MgB2C2 (P222_1, orthorhombic) by ML-DFT-r2SCAN => hole effective mass 0.74 m0